ML estimates for known or invented materials (not first-principles results):

ML-DFT-r2SCAN run on InGa3 [P63/mmc, no. 194] finished: reflectance (550 nm) = 92.0 %